Predictions of a model fitted to DFT (not first-principles results)

Compound; Symmetry; Case; Functional; Remark; Result
amorphous Si0.54Al0.41Ba0.05O1.62N0.09; -; -; ML-r2SCAN+rVV10; a learned potential made the glass; Young's modulus 88 GPa
hexagonal Mn4AuGeN2; #187; -; ML-DFT-r2SCAN; -; energy of formation -0.37 eV per atom
monoclinic Y6GaTe2S3; #12; -; ML-DFT-HSE06; -; predicted band gap 0.00 eV
orthorhombic TaIr2Au; #65; -; ML-DFT (LDA); -; bulk modulus 303 GPa
amorphous Ca41Fe33Nb26 oxide; -; -; ML-r2SCAN with HSE06's shift; "a learned potential made the glass; this method failed a lab check"; predicted Tauc gap 4.32 eV
triclinic YMgFe2O6; #1; (2-15)-oriented surface, from the bulk band edges; ML-DFT-r2SCAN; -; ionization potential 5.68 eV
AgHg2AlSe4; I-42m; (102) surface; ML-r2SCAN+rVV10; -; surface energy 0.40 J/m²
orthorhombic Mn2CoB2; #65; (201)-oriented surface; ML-DFT-r2SCAN; -; work function 4.77 eV
β-Al0.25In0.5Ga1.25O3/β-AlIn0.25Ga0.75O3 on β-Al0.5Ga1.5O3(001); -; -; an ML model of a dielectric-dependent hybrid with spin–orbit coupling; this method failed a lab check; electron barrier from the first layer into the second 0.78 eV
orthorhombic C17H18OS2; #45; -; ML-r2SCAN+rVV10; -; hole mass 7.8 m_e
V3BFe; Pnma; (100) surface; ML-DFT-r2SCAN; -; work function 3.95 eV
Gd2BiAsO6; Cmc21; -; ML-DFT-r2SCAN; -; energy of formation -2.51 eV per atom
trigonal Sr2CaH6; #164; (0001)-oriented surface; ML-DFT-r2SCAN; -; ionization potential 3.96 eV
tetragonal Ba2Pd3InSb4; #115; -; ML-r2SCAN+rVV10; -; bulk modulus 72 GPa
tetragonal Sn5C4Zn; #87; -; ML-DFT-r2SCAN; -; predicted band gap 0.00 eV
Cs3Cd3FeCl12; P63/mmc; Cs on Cd's site; ML-DFT-HSE06; further charges may be stable; transition level above valence band (0/-1) 0.70 eV
orthorhombic sulphur monoxide; #63; -; ML-r2SCAN+rVV10; -; energy of formation -0.59 eV per atom
LuB2–4H-SiC (000-1) interface; -; -; ML-r2SCAN with HSE06 band edges; this method failed a lab check; electron barrier 1.08 eV
bilayer TiSiSe3; -; -; ML-r2SCAN+rVV10; this method failed a lab check; work of separation 0.287 J/m²
bilayer Ca(OH)2; -; -; ML-r2SCAN+rVV10; this method failed a lab check; work of separation 0.461 J/m²
Ta2C (0001) deposited on Au (111); -; -; ML-r2SCAN+rVV10; this method failed a lab check; work of separation 4.24 J/m²
Si0.09375Ge0.90625/GaAs on In0.6875Al0.3125P(110); -; -; ML-HSE06 with spin–orbit coupling; this method failed a lab check; electron barrier from the first layer into the second 0.05 eV
tetragonal YAl6; #125; (201)-oriented surface; ML-DFT-r2SCAN; -; adsorption energy of H by r2SCAN -0.34 eV
Cs2HF; R-3m; -; ML-DD-RSH-CAM with spin-orbit coupling; -; predicted band gap 6.04 eV